Estimates for ideal, clean interfaces

ThSiO₄(110) with a FeNi(101) overlayer | estimated r²SCAN+rVV10 (remark: this method failed a lab check: work of separation) | work of separation 1.23 J/m²
Fd-3m NdPt2(100) on Pm-3n Mo3Ge(100) | estimated r²SCAN+rVV10 | work of separation 3.61 J/m²